Surrogate-model predictions

beta-Ga2O3 [C2/m], Sb on Ga's site next to Ti on Ga's site by estimated HSE06 (remark: shallow levels aren't counted) => transition level ε(+1/0) measured down from the CBM 0.52 eV
theta-alumina, Cu-Se pair (Cu_Al–Se_O) by ML-predicted HSE06 (remark: shallow levels aren't counted) => transition level ε(+2/+1) measured down from the CBM 5.34 eV
tetragonal tin monoxide, K-P pair (K_Sn–P_O) by ML-estimated HSE06 (remark: shallow levels aren't counted) => transition level ε(0/-1) measured down from the CBM 0.16 eV
4H-silicon carbide [P6_3mc, #186], C-Zn pair (C_Si–Zn_Si) by estimated HSE06 (remark: shallow levels aren't counted) => transition level ε(-1/-2) measured down from the CBM 1.84 eV
zinc-blende GaSb [F-43m], Si on Ga's site next to interstitial C by ML-HSE06 (remark: shallow levels aren't counted) => transition level ε(+1/-1) measured down from the CBM 0.39 eV
tetragonal strontium titanate, Ge-S pair (Ge_Sr–S_O) by estimated HSE06 (remark: shallow levels aren't counted) => transition level ε(0/-2) measured down from the CBM 0.07 eV
diamond-cubic germanium [Fd-3m, #227], C-Li pair (C_i–Li_i) by ML-predicted HSE06 (remark: shallow levels aren't counted) => transition level ε(+1/0) measured down from the CBM 0.38 eV
c-indium oxide, As-Ca pair (As_O–Ca_In) by ML-predicted HSE06 (remark: shallow levels aren't counted) => transition level ε(0/-1) measured down from the CBM 0.08 eV